Machine-learning estimates, not calculations

film of monoclinic ZnSiO3(110) on cubic ZnS(110) by surrogate r²SCAN+rVV10 -> work of separation W_sep 0.4 J/m^2
film of cubic BaNbO3(100) on tetragonal CoPt(101) by surrogate r²SCAN+rVV10 -> work of separation W_sep 2.3 J/m^2
film of orthorhombic CuTe(001) on orthorhombic PdSi(111) by surrogate r²SCAN+rVV10 -> work of separation W_sep 0.9 J/m^2
film of orthorhombic Pt2Ge3(100) on orthorhombic TiGe2(111) by surrogate r²SCAN+rVV10 -> work of separation W_sep 2.3 J/m^2
P63/mmc Mg(0001) on Pnnm PtO2(110) by surrogate r²SCAN+rVV10 (remark: this method failed a lab check: work of separation) -> work of separation W_sep 4.7 J/m^2
Ga(010)/Ti-ended Ti2SnC(0001) by surrogate r²SCAN+rVV10 (remark: this method has passed no lab check, and failed one on pairs that react) -> work of separation W_sep 3.6 J/m^2
P63/mmc Os(0001) on P63/mmc Mg(10-10) by surrogate r²SCAN+rVV10 -> work of separation W_sep 3 J/m^2
film of hexagonal LaZn5(11-21) on fcc Rh(100) by surrogate r²SCAN+rVV10 -> work of separation W_sep 4.2 J/m^2
P63/mmc Ti(10-10) on Pm-3m ScPt3(111) by surrogate r²SCAN+rVV10 -> work of separation W_sep 5.2 J/m^2
R-3m BaTiF6(10-10) on R-3m BaNiF6(10-10) by surrogate r²SCAN+rVV10 -> work of separation W_sep 0.7 J/m^2
film of cubic La2Hf2O7(110) on fluorite CaF2(110) by surrogate r²SCAN+rVV10 -> work of separation W_sep 1.1 J/m^2
film of D0a TaNi3(010) on bcc Ta(111) by surrogate r²SCAN+rVV10 -> work of separation W_sep 5.8 J/m^2
film of wurtz-stannite Cu2CdSiS4(010) on orthorhombic CuSbS2(001) by surrogate r²SCAN+rVV10 -> work of separation W_sep 0.8 J/m^2
Cmcm Y3Ge4(001) on P-3m1 Ge2As2Te5(0001) by surrogate r²SCAN+rVV10 (remark: this method failed a lab check: work of separation) -> work of separation W_sep 1 J/m^2
film of TaN(11-20) (P-6m2) on hexagonal Nb5N6(10-12) by surrogate r²SCAN+rVV10 -> work of separation W_sep 2.8 J/m^2
film of hexagonal Zn(0001) on tetragonal Ir3Si(001) by surrogate r²SCAN+rVV10 -> work of separation W_sep 3.8 J/m^2
R-3m RbLaO2(10-14) on Fd-3m La2Sn2O7(100) by surrogate r²SCAN+rVV10 -> work of separation W_sep 1.4 J/m^2
V(110) on SiO2(0001) (quartz structure) by surrogate r²SCAN+rVV10 (remark: this method failed a lab check: a work of adhesion's change between two substrates) -> work of separation W_sep 0.3 J/m^2
P63mc BeO(10-10) on P42/mmc PtS(101) by surrogate r²SCAN+rVV10 -> work of separation W_sep 0.4 J/m^2
film of hexagonal WSe2(0001) on rhombohedral IrF3(0001) by surrogate r²SCAN+rVV10 -> work of separation W_sep 0.4 J/m^2
Pm-3m NbRh3(100) on P63/mmc Co(0001) by surrogate r²SCAN+rVV10 -> work of separation W_sep 4.8 J/m^2
P63/mmc Re(0001) on Fm-3m HoAs(100) by surrogate r²SCAN+rVV10 -> work of separation W_sep 2.4 J/m^2
I-42m Ag2BaGeS4(110) on Pnma SnSe(100) by surrogate r²SCAN+rVV10 -> work of separation W_sep 0.7 J/m^2
film of cubic YIr2(100) on fcc Au(100) by surrogate r²SCAN+rVV10 -> work of separation W_sep 3.4 J/m^2